Surrogate-model predictions for real and hypothetical materials (not first-principles results).

Nb2HfP2N2O11 (#12) was studied in ML-r²SCAN, where its electron effective mass equals 2.55 m_0.

AlScTe3 (#146) was studied in ML-r2SCAN, without spin-orbit coupling, over all directions, where its electron effective mass equals 0.95 m_0.